# Machine-learning estimates for real and hypothetical materials

NiAg2Cl6 (P-42_1c), at 300 kelvin; ML-r2SCAN+U+rVV10; lattice thermal conductivity (c) 0.6 W/(m K)